Q: What does an ML model of the study of adsorption in HSE06+D4 (starting from r2SCAN's structures) give for a CrIn2O6(0 0 1) slab (No. 136)?
A: The OH adsorption energy (HSE06+D4) is 1.39 eV.

Q: What does ML-RPBE give for a B4C6Sc5(1 0 0) slab (No. 65)?
A: The RPBE-calculated adsorption energy E_ads for CO is -1.76 eV.

Task: estimate the ML-r2SCAN result for an ordered FeSb1.5As0.5(1 0 0) slab (No. 6).
Answer: E_ads(H) from r2SCAN -0.14 eV

Q: What does ML-RPBE give for a Fe5Ni8(1 1 0) slab (No. 217)?
A: The ΔE_O (RPBE) is -0.22 eV.

Task: estimate the ML model of the study of adsorption in HSE06 (starting from r2SCAN's structures) result for the (010) surface of Ag2MgGeS4 (Pmn21).
Answer: E_ads(H) from HSE06 1.34 eV

Q: What does ML-RPBE give for a CoOs2Pd2(1 1 0) slab (No. 139)?
A: The ΔE_H (RPBE) is -0.41 eV.

Q: What does ML-RPBE give for a B2IrRh(1 0 0) slab (No. 51)?
A: The ΔE_H (RPBE) is -0.30 eV.

Q: What does ML-RPBE give for a C2PTi4(0 0 1) slab (No. 63)?
A: The RPBE-calculated adsorption energy E_ads for OH is -2.43 eV.

Q: What does an ML model of the study of adsorption in HSE06+D4 (starting from r2SCAN's structures) give for an IrTi(2 1 1) slab (No. 221)?
A: The CO adsorption energy (HSE06+D4) is -2.21 eV.

Task: estimate the ML model of the study of adsorption in HSE06 (starting from r2SCAN+rVV10's structures) result for a CO4Ti5(10-110) slab (No. 166).
Answer: HSE06 adsorption energy of CO -2.10 eV

Q: What does ML-RPBE give for the (301) surface of Co4Pd5 (I4/mmm)?
A: The ΔE_S (RPBE) is -1.46 eV.

Task: estimate the ML model of the study of adsorption in HSE06+D4 (starting from r2SCAN's structures) result for a CoPtSn4(11-20) slab (No. 166).
Answer: adsorption energy of hydrogen from HSE06 with the D4 dispersion correction -0.28 eV

Task: estimate the ML-RPBE result for a Se4V5(1 0 0) slab (No. 87).
Answer: RPBE-calculated adsorption energy E_ads for CO -0.89 eV

Task: estimate the ML-BEEF-vdW, on RPBE's structures result for an AsPtSe(1 0 -1) slab (No. 15).
Answer: BEEF-vdW hydrogen adsorption energy E_ads -0.06 eV

Q: What does ML-RPBE give for the (101) surface of Mg2Ru5C2P (P4/mbm)?
A: The RPBE-calculated adsorption energy E_ads for CO is -2.13 eV.

Q: What does ML-RPBE give for a B12C10Li9Ni7Sc3(0001) slab (No. 194)?
A: The RPBE-calculated adsorption energy E_ads for CH3 is 0.76 eV.

Q: What does ML-RPBE give for the (20-21) surface of Sc2ZrTaN5 (P63/mmc)?
A: The RPBE-calculated adsorption energy E_ads for OH is -0.95 eV.

Task: estimate the ML model of the study of adsorption in HSE06 (starting from r2SCAN+rVV10's structures) result for an InLiTe3Zn(1 1 0) slab (No. 8).
Answer: E_ads(S) from HSE06 0.41 eV

Task: estimate the ML model of the study of adsorption in HSE06+D4 (starting from r2SCAN's structures) result for a CuO7P2Ra(0 1 1) slab (No. 2).
Answer: CO adsorption energy (HSE06+D4) -0.35 eV

Task: estimate the ML model of the study of adsorption in HSE06 (starting from r2SCAN+rVV10's structures) result for a Bi4Ca21La6Si10(20-21) slab (No. 187).
Answer: E_ads(O) from HSE06 -2.93 eV

Task: estimate the ML-RPBE result for the (001) surface of MgPd3Ga2 (P4/mmm).
Answer: RPBE-calculated adsorption energy E_ads for CO -0.31 eV

Task: estimate the ML model of the study of adsorption in HSE06 (starting from r2SCAN's structures) result for a Ba8Ir5Sr(1 1 0) slab (No. 12).
Answer: E_ads(H) from HSE06 -0.81 eV

Q: What does ML-RPBE give for a Ba2PtRh(0 1 0) slab (No. 38)?
A: The RPBE-calculated adsorption energy E_ads for CO is -1.77 eV.

Q: What does ML-RPBE give for the (001) surface of Ir5SiSb (P4/mmm)?
A: The ΔE_C (RPBE) is 1.54 eV.

Q: What does an ML model of the study of adsorption in HSE06 (starting from r2SCAN's structures) give for a MoSbSi(0 1 0) slab (No. 43)?
A: The E_ads(H) from HSE06 is -0.54 eV.

Q: What does ML-r2SCAN give for a Cu4S3(02-21) slab (No. 166)?
A: The E_ads(H) from r2SCAN is -0.28 eV.

Task: estimate the ML-BEEF-vdW, on RPBE's structures result for a CNY4(1 0 1) slab (No. 74).
Answer: BEEF-vdW-computed energy of adsorption for OOH 1.05 eV

Task: estimate the ML-r2SCAN result for a C2Ce2Mo(1 0 0) slab (No. 136).
Answer: E_ads(H) from r2SCAN -1.02 eV

Task: estimate the ML model of the study of adsorption in HSE06+D4 (starting from r2SCAN's structures) result for a Pr3Si2Ti(1 1 -3) slab (No. 12).
Answer: adsorption energy of oxygen from HSE06 with the D4 dispersion correction -3.41 eV

Task: estimate the ML-r2SCAN result for a CGaSb2(0001) slab (No. 194).
Answer: adsorption energy of HCOO calculated with the r²SCAN functional -0.84 eV

Q: What does ML-RPBE give for a Bi2CoIrO2(0 0 1) slab (No. 4)?
A: The ΔE_H (RPBE) is -0.36 eV.

Q: What does ML-r2SCAN give for a FeSi4V3(1 0 4) slab (No. 123)?
A: The E_ads(N) from r2SCAN is -1.34 eV.